Surrogate-model predictions

crystal, symmetry, system, theory, remark, result
polar orthorhombic HfO2, -, 1NN complex of one Mn atom in an interstitial position with the Mn interstitial, ML-predicted HSE06, shallow levels aren't counted, transition level below conduction band (+2/+1) 2.43 eV
wurtzite BeO, -, Ti occupying one Be site in the first coordination shell of an empty Be lattice site, ML-HSE06, shallow levels aren't counted, distance of the -1/-2 level below the conduction band 2.84 eV
ZrSiO4, I41/amd, Sn substituting for Zr beside a P atom occupying a Si site, ML-estimated HSE06, shallow levels aren't counted, transition level below conduction band (+1/-1) 1.84 eV
wurtzite ZnO, -, nearest-neighbor pair of fluorine on the oxygen site and carbon replacing an oxygen atom, ML-predicted HSE06, shallow levels aren't counted, ε(+3/+1) measured down from the conduction band edge 2.15 eV
4H-SiC, P63mc, O on the C sublattice as a nearest neighbour of the Nb_C substitutional defect, ML-HSE06, shallow levels aren't counted, +3/+1 thermodynamic level below the CBM 1.79 eV
theta-Al2O3, -, La_Al-Y_Al complex, ML-predicted HSE06, shallow levels aren't counted, +1/0 transition level relative to the CBM (downward) 5.89 eV
InGaZnO4, P2/m, "one Re atom in place of a host Zn atom with the Sb-on-Ga substitution as its nearest neighbour, an ordered alloy", estimated HSE06, shallow levels aren't counted, distance of the +5/+4 level below the conduction band 1.79 eV
"Hf0.5Zr0.5O2 in hafnia's polar orthorhombic form, with Hf and Zr in alternate (001) planes", -, substitutional Ti on the Hf site adjacent to Ta substituting for Hf, surrogate HSE06, shallow levels aren't counted, +2/+1 thermodynamic level below the CBM 5.17 eV
sinoite (Si2N2O), -, nearest-neighbour configuration of substitutional Mg on the Si site and the P-on-Si substitution, surrogate HSE06, shallow levels aren't counted, depth of the +1/0 level below the CBM 5.93 eV
bixbyite In2O3, -, substitutional S on the O site adjacent to a single Al atom replacing In, ML-HSE06, shallow levels aren't counted, CBM-referenced depth of ε(+2/0) 0.85 eV
quartz-type GeO2, -, Ge_O-C_i complex, estimated HSE06, shallow levels aren't counted, CBM-referenced depth of ε(+2/+1) 3.22 eV
2H-WSe2, -, Ca_W-N_Se complex, ML-HSE06, shallow levels aren't counted, ε(0/-1) measured down from the conduction band edge 1.17 eV